Estimates for ideal, clean interfaces

Q: What does surrogate r²SCAN+rVV10 give for the LaSe (100)/Fe (110) interface?
A: The work of separation is 1.68 J/m².